formula  space group  system  functional  result
Ba2Pt  Pnnm  -  ML-r²SCAN  intraband plasma frequency 1.93 eV
BaCuZn2  R-3m  (0001) surface plane  ML-r²SCAN  surface formation energy 0.70 J/m^2